Machine-learning estimates, not calculations

Calculations on Mo on La's site next to interstitial Cr in hexagonal La2O3 with surrogate HSE06 yield a stabilization energy of the pair in Mo_La(+3) + Cr_i(+3) → Mo_La–Cr_i(+6) of -0.56 eV. Calculations on a complex of zinc in place of one zirconium atom and a vacant oxygen site in monoclinic ZrO2 with surrogate HSE06 yield a binding energy of the pair in charge state 0 of 1.79 eV. Calculations on Bi on the C sublattice with one In atom in place of a host C atom as its nearest neighbour in diamond with ML-estimated HSE06 yield a binding energy for Bi_C(+1) + In_C(-1) → Bi_C–In_C(0) of 1.03 eV. Calculations on the nearest-neighbour configuration of one Y atom in place of a host Cu atom and an extra F atom between lattice sites in cuprite Cu2O with ML-HSE06 yield a binding energy (positive if they attract) (Fermi level at mid-gap) of 1.55 eV. With surrogate HSE06, we obtain for a nearest-neighbor pair of Lu on the Ge site and Ca at a Ge site in SiGe, ordered as zinc blende (the real alloy is random) a binding energy (attraction positive) for Ca_Ge(0) + Lu_Ge(0) → Ca_Ge–Lu_Ge(0) of 0.69 eV. With surrogate HSE06, we obtain for a Mn_i interstitial beside an Y_B substitution in cubic BN a reaction energy gain for Y_B(0) + Mn_i(-1) → Y_B–Mn_i(-1) of 1.1 eV. Calculations on Cl substituting for O next to interstitial Li in quartz-type GeO2 with estimated HSE06 yield a E_B (neutral) of 2.16 eV. Calculations on P at a site normally held by Si as a nearest neighbour of Na at an interstitial site in α-quartz SiO2 with estimated HSE06 yield a charge-neutral pair binding energy of 3.72 eV. Calculations on the Al_Si-Cl_C pair in 3C-SiC (F-43m) with estimated HSE06 yield a reaction energy gain for Al_Si(-1) + Cl_C(+3) → Al_Si–Cl_C(+2) of 2.11 eV. Calculations on the S_N substitutional defect in the first coordination shell of a single K interstitial in β-Si3N4 with ML-predicted HSE06 yield an association energy for S_N(+1) + K_i(+1) → S_N–K_i(+2) of -0.51 eV. With ML-estimated HSE06, we obtain for a complex of a P_O substitution and an extra, interstitial copper atom in monoclinic HfO2 a binding energy for E_F pinned at the conduction band's bottom of 0.7 eV. With estimated HSE06, we obtain for one Be atom in place of a host Al atom paired with I occupying one O site at nearest-neighbour distance in theta-Al2O3 a pair binding energy (Be_Al(0) + I_O(+2) → Be_Al–I_O(+2)) of 2.12 eV. Calculations on interstitial H next to interstitial K in silicon with surrogate HSE06 yield a binding energy for all-neutral constituents of 1.47 eV. Calculations on a vacant O site directly beside an extra Co atom between lattice sites in sinoite (Si2N2O) with surrogate HSE06 yield a defect-pair binding energy for v_O(0) + Co_i(0) → v_O–Co_i(0) of 1.81 eV. With ML-predicted HSE06, we obtain for manganese replacing a zinc atom beside a Ca_Zn substitution in zinc-blende ZnS a complex binding energy for total charge 0 of 0.11 eV. With ML-predicted HSE06, we obtain for Nb on Ti's site next to interstitial Cr in anatase TiO2 a charge-conserving binding energy for Nb_Ti(+1) + Cr_i(+6) → Nb_Ti–Cr_i(+7) of -0.5 eV. Calculations on Ca on Y's site next to Sr on Y's site in bixbyite Y2O3 with surrogate HSE06 yield a binding energy (positive if they attract) (Ca_Y(-1) + Sr_Y(-1) → Ca_Y–Sr_Y(-2)) of -0.21 eV. Calculations on the Lu_Zn-Cu_i complex in B4 ZnO with surrogate HSE06 yield a reaction energy gain for Lu_Zn(+1) + Cu_i(+1) → Lu_Zn–Cu_i(+2) of -0.39 eV. Calculations on Zr on Ga's site next to a vacancy of Ga in zinc-blende GaP with estimated HSE06 yield a Fermi-level-dependent binding energy at mid-gap of 1.37 eV. With surrogate HSE06, we obtain for a Cl_N substitution next to phosphorus on the nitrogen site in wurtzite AlN an equilibrium binding energy at the valence band's top of -1.34 eV. Calculations on C replacing an O atom next to a P_Hf substitution in HfZrO4 (Pc) (an ordered alloy) with surrogate HSE06 yield a pair binding energy at total charge +7 of 1.09 eV. With ML-HSE06, we obtain for a nearest-neighbor pair of substitutional Ti on the Ga sublattice and Hf in place of one In atom in crystalline InGaZnO4, with Ga and Zn ordered in rows a Fermi-level-dependent binding energy at the valence band's top of -0.12 eV. Calculations on a single La atom replacing In next to Zn substituting for In in cubic In2O3 with estimated HSE06 yield a binding energy (attraction positive) for La_In(0) + Zn_In(+1) → La_In–Zn_In(+1) of 0.52 eV. Calculations on Ti on Ga's site next to interstitial H in zinc-blende GaAs with surrogate HSE06 yield an energy released by the reaction Ti_Ga(0) + H_i(+1) → Ti_Ga–H_i(+1) of 0.27 eV. With surrogate HSE06, we obtain for the Li_Ga-V_Ga complex in wurtzite GaN a binding energy of the complex formed via Li_Ga(0) + v_Ga(+1) → Li_Ga–v_Ga(+1) of 1.85 eV. Calculations on substitutional Mg on the Ti site directly beside a single Cl atom replacing O in tetragonal SrTiO3 (I4/mcm) with surrogate HSE06 yield a charge-neutral pair binding energy of 2.67 eV. With surrogate HSE06, we obtain for the Nb_Sn substitutional defect next to one Ni atom in place of a host Sn atom in rutile SnO2 a binding energy (positive if they attract) (Nb_Sn(+1) + Ni_Sn(-2) → Nb_Sn–Ni_Sn(-1)) of 1.25 eV. With ML-predicted HSE06, we obtain for a V_In vacancy beside chlorine in place of one phosphorus atom in zinc-blende InP (F-43m) a binding energy (positive if they attract) (Fermi level at mid-gap) of 2.51 eV. Calculations on B occupying one Ga site directly beside a single Sn atom replacing Ga in beta-Ga2O3 (C2/m) with estimated HSE06 yield a binding energy (positive if they attract) (Fermi level at mid-gap) of 0.14 eV. Calculations on P on Ca's site next to Sr on Ca's site in fluorite CaF2 with ML-estimated HSE06 yield a binding energy for P_Ca(-3) + Sr_Ca(0) + e⁻ → P_Ca–Sr_Ca(-4) of 0.43 eV. Calculations on Al on Ge's site next to Te on Ge's site in germanium with surrogate HSE06 yield a binding energy (positive if they attract) (between neutral defects) of 1.59 eV. Calculations on one La atom in place of a host Mo atom in the first coordination shell of an interstitial Fe atom in 2H-MoS2 (P63/mmc) with ML-predicted HSE06 yield a binding energy (positive if they attract) (La_Mo(-1) + Fe_i(+1) → La_Mo–Fe_i(0)) of 0.59 eV.